Estimated by a model fitted to DFT

With ML-estimated r²SCAN+rVV10, we obtain for Y(0001) on top of B-terminated HfB2(0001) (remark: this method has passed no lab check, and failed one on pairs that react) a separation work of 5.3 J/m2.
Calculations on Cmcm Nb2B3(111) on Pm-3m TiRu(111) with ML-estimated r²SCAN+rVV10 yield an ideal work of separation (W_sep) of 4.1 J/m2.
Calculations on the Sn(110) (I4_1/amd)/Tc(10-10) (P6_3/mmc) interface with ML-estimated r²SCAN+rVV10 yield an ideal work of separation (W_sep) of 2.9 J/m2.
Calculations on the Cu2CdGeSe4(001) (I-42m)/Sr2Nb2O7(010) (Cmc2_1) interface with ML-estimated r²SCAN+rVV10 yield an ideal work of separation (W_sep) of 0.5 J/m2.
Calculations on the V2O5(001) (P2_1/m)/SrBiO3(011) (P2_1/c) interface with ML-estimated r²SCAN+rVV10 yield an ideal work of separation (W_sep) of 0.7 J/m2.
With ML-estimated r²SCAN+rVV10, we obtain for the CoGe2(201) (Cmce)/Na2O(110) (Fm-3m) interface (remark: this method failed a lab check: work of separation) an ideal work of separation (W_sep) of 1.4 J/m2.
With ML-estimated r²SCAN+rVV10, we obtain for the BaTe(100) (Fm-3m)/BaS3(001) (P-42_1m) interface an ideal work of separation (W_sep) of 0.4 J/m2.
Calculations on Pb(111) on top of La2O3(0001) with ML-estimated r²SCAN+rVV10 (remark: this method failed a lab check: a work of adhesion's change between two substrates) yield a separation work of 0.4 J/m2.
Calculations on Cu3Au(111) on top of polar orthorhombic hafnia-type HfO2(100) with ML-estimated r²SCAN+rVV10 (remark: this method failed a lab check: a work of adhesion's change between two substrates) yield a separation work of 0.9 J/m2.
With ML-estimated r²SCAN+rVV10, we obtain for Ca(111) on top of BiOCl(001) (remark: this method failed a lab check: a work of adhesion's change between two substrates) a separation work of 0.8 J/m2.
Calculations on the HfO2(111) (Fm-3m)/LiI(111) (Fm-3m) interface with ML-estimated r²SCAN+rVV10 yield an ideal work of separation (W_sep) of 0.6 J/m2.
With ML-estimated r²SCAN+rVV10, we obtain for the NiGe(001) (Pnma)/NiAl(110) (Pm-3m) interface an ideal work of separation (W_sep) of 2.4 J/m2.
Calculations on the PtSe2(0001) (P-3m1)/Re(0001) (P6_3/mmc) interface with ML-estimated r²SCAN+rVV10 yield an ideal work of separation (W_sep) of 1.8 J/m2.
Calculations on the SrGa4(101) (I4/mmm)/Fe3O4(110) (Fd-3m) interface with ML-estimated r²SCAN+rVV10 yield an ideal work of separation (W_sep) of 1.4 J/m2.
With ML-estimated r²SCAN+rVV10, we obtain for the BiO2(111) (C2/c)/GaN(10-10) (P6_3mc) interface an ideal work of separation (W_sep) of 2 J/m2.
With ML-estimated r²SCAN+rVV10, we obtain for the LiPb(10-11) (R-3m)/Mo5Si3(100) (I4/mcm) interface an ideal work of separation (W_sep) of 2.4 J/m2.
Calculations on the W(111) (Im-3m)/RuO2(100) (P4_2/mnm) interface with ML-estimated r²SCAN+rVV10 yield an ideal work of separation (W_sep) of 4.4 J/m2.
With ML-estimated r²SCAN+rVV10, we obtain for Be(0001) on top of MoSi2(101) (remark: this method has passed no lab check, and failed one on pairs that react) a separation work of 2.9 J/m2.
With ML-estimated r²SCAN+rVV10, we obtain for the PdGe(011) (Pnma)/Cu3Au(100) (Pm-3m) interface an ideal work of separation (W_sep) of 2.6 J/m2.
Calculations on Cmcm ScSi(001) on Pbca HfO2(010) with ML-estimated r²SCAN+rVV10 (remark: this method failed a lab check: work of separation) yield an ideal work of separation (W_sep) of 1.8 J/m2.
Calculations on the Hf(10-10) (P6_3/mmc)/MnPt(110) (P4/mmm) interface with ML-estimated r²SCAN+rVV10 yield an ideal work of separation (W_sep) of 4.3 J/m2.
With ML-estimated r²SCAN+rVV10, we obtain for the Ba2ZrO4(001) (I4/mmm)/InN(11-20) (P6_3mc) interface an ideal work of separation (W_sep) of 1.7 J/m2.
With ML-estimated r²SCAN+rVV10, we obtain for P-4m2 AlInP2(100) [zincblende (110)] on P4/nmm CaHCl(001) an ideal work of separation (W_sep) of 0.3 J/m2.
Calculations on P63/mmc Nd(0001) on P63/m Ti3Se4(10-10) with ML-estimated r²SCAN+rVV10 yield an ideal work of separation (W_sep) of 2 J/m2.